Machine-learning estimates for real and hypothetical materials (not simulated directly).

hexagonal Ta₃WN₄ (P6̄m2)
functional: ML-r2SCAN, quasi-harmonic to first order
direction-averaged linear expansion coefficient αL(300 K) computed with the r2SCAN functional: 5 ×10⁻⁶ K⁻¹

rhombohedral Rb₈AgPb₆BiO₁₂ (R3), temperature: 300
functional: ML-r2SCAN
directionally averaged lattice thermal conductivity κl at 300 K for a monoisotopic composition (Peierls–Boltzmann equation, r2SCAN): 0.7 W m⁻¹ K⁻¹